Estimates, from a fitted model

For each compound: ML-estimated thermal conductivity κ [W/(m K)]; ML-estimated polycrystalline shear modulus [gigapascals]; ML-estimated Debye temperature [K]; ML-estimated energy of formation [eV per atom]
monoclinic BaSr6Sb4Se17 [C2/m]: 0.59 16.9 190 -1.22
MgAg2GeS4: 0.66 17.3 250 -0.66
CuTi3S6 [P-31c]: 1.93 36.0 360 -1.33
Ni3Pr2B8O18: 4.49 91 680 -2.66
Si2H16SN3O6F9: 1.06 11.0 350 -1.51
CuVOCl2 [Cmcm]: 1.94 19.9 240 -1.51
Cd0.96Ba0.04F2: 2.95 31.1 320 -2.50
RuSi2: 16.8 114 600 -0.50
Cr2NiTe4: 1.61 28.0 210 -0.35
Cd0.8Be0.2Te: 1.76 17.0 180 -0.47
Zr0.3Ta0.7B: 60 204 600 -0.89
AgRbSb2S4: 0.62 11.2 170 -0.51
Co2Ge3 [P-4c2]: 9.1 71 390 -0.16
BaGd2ZnSe5 [I4/mcm]: 0.78 28.8 220 -1.90
ScCsO2: 2.36 32.9 310 -2.98
K6Ge2Se7: 0.92 8.2 180 -1.12
Mg2Ge0.3Sn0.7: 3.81 36.4 380 -0.31
ReCs5Cl9: 0.472 6.0 130 -1.91
Ga3Ag3As4: 1.48 26.4 230 -0.16
HfMnSe3: 1.63 23.6 200 -1.22
Mg2Ge0.58Si0.42: 3.97 47.3 510 -0.32
K3Lu3Sb2I6Cl12: 0.458 6.2 130 -1.67
Rh3Hf3Sb4: 3.58 63 280 -0.85
Co4Pr4Te: 2.18 20.7 200 -0.42
Eu3B2As4: 3.79 31.9 240 -0.85
TiNb3S5.4Se0.6: 2.89 60 380 -1.36
AgCrTe2: 0.64 18.1 140 -0.32
InBa3Sb3: 0.77 17.8 170 -1.02
TbSiNbS6: 1.41 25.6 290 -1.32
Hf3SiO8: 4.59 88 480 -3.67
MgPtCd: 73 34.3 230 -0.55
Sc2BaSiSe4Te2: 0.83 20.7 210 -1.46